Surrogate-model predictions

[ML-HSE06] HfZrO4 (Pc), single La atom replacing Zr as a nearest neighbour of Na on the Hf sublattice, an ordered alloy: stabilization energy of the pair in La_Zr(-1) + Na_Hf(0) → La_Zr–Na_Hf(-1) = 0.61 eV
[ML-HSE06] wurtzite BeO, Mg on Be's site next to Se on O's site: neutral complex dissociation energy = 0.11 eV
[ML-predicted HSE06] rutile GeO2, Ta atom occupying a Ge site paired with interstitial Cr: energy released by the reaction Ta_Ge(+1) + Cr_i(+3) → Ta_Ge–Cr_i(+4) = -1.04 eV
[ML-estimated HSE06] 4H-SiC, Ga on C's site next to Ga on Si's site: complex binding energy for total charge +2 = 1.44 eV